Estimated by a model fitted to DFT

Compound  Theory  Remark  Result
TiSi$_{2}$(021) (Cmcm) on hexagonal BeO(10-10)  ML-predicted r2SCAN+rVV10  this method failed a lab check: work of separation  separation work 0.5 J/m^2
rhombohedral MnTiO$_{3}$(01-12) on cubic BeSe(110)  ML-predicted r2SCAN+rVV10  -  separation work 1.1 J/m^2
α-V$_{3}$S(110) on tetragonal MnF$_{2}$(100)  ML-predicted r2SCAN+rVV10  this method failed a lab check: work of separation  separation work 1.4 J/m^2
Pm-3m MgPd(111) on F-43m InSb(111)A  ML-predicted r2SCAN+rVV10  this method failed a lab check: work of separation  separation work 2 J/m^2
Pbcm TlF(100) on F-43m BeS(110)  ML-predicted r2SCAN+rVV10  -  separation work 0.2 J/m^2
NaCl-type HoS(100) on cubic Yb(111)  ML-predicted r2SCAN+rVV10  -  separation work 1.3 J/m^2
C2/m Al2O3(100) on I-4 InPS4(100)  ML-predicted r2SCAN+rVV10  -  separation work 0.2 J/m^2
cubic Pd$_{13}$Te$_{3}$(100) on orthorhombic Nb$_{3}$B$_{4}$(001)  ML-predicted r2SCAN+rVV10  -  separation work 5 J/m^2
orthorhombic BaMgF$_{4}$(010) on cubic TiNiSn(110)  ML-predicted r2SCAN+rVV10  -  separation work 0.9 J/m^2
CsCl-type TmTl(110) on NaTl-type LiGa(111)  ML-predicted r2SCAN+rVV10  -  separation work 1.3 J/m^2
hexagonal Zr$_{5}$Al$_{3}$C(0001) on trigonal SrZn$_{2}$P$_{2}$(0001)  ML-predicted r2SCAN+rVV10  this method failed a lab check: work of separation  separation work 2.1 J/m^2
P4/mmm BaNb7O9(001) on P213 FeSi(110)  ML-predicted r2SCAN+rVV10  this method failed a lab check: work of separation  separation work 1.6 J/m^2
film of Pt(111) on WB(110) (α-MoB structure)  ML-predicted r2SCAN+rVV10  this method has passed no lab check, and failed one on pairs that react  ideal work of separation (W$_{sep}$) 4.3 J/m^2
film of Cu(111) on TiAl-terminated Ti$_{3}$AlN(001) (antiperovskite structure)  ML-predicted r2SCAN+rVV10  this method has passed no lab check, and failed one on pairs that react  ideal work of separation (W$_{sep}$) 3.1 J/m^2
Fm-3m Ag(111) on Pnma SrH2(001)  ML-predicted r2SCAN+rVV10  this method failed a lab check: work of separation  separation work 0.9 J/m^2
tetragonal Pd$_{4}$Se(100) on hexagonal Re(10-11)  ML-predicted r2SCAN+rVV10  -  separation work 5.1 J/m^2